Estimated by a model fitted to DFT

crystal; method; remark; work of separation [J/m²]
rock-salt NdS(100)/orthorhombic CsPbBr₃(010) interface; ML-estimated r2SCAN+rVV10; this method failed a lab check: work of separation; 0.82
bcc W(110)/perovskite NdRhO₃(100) interface; ML-estimated r2SCAN+rVV10; this method failed a lab check: work of separation; 4.23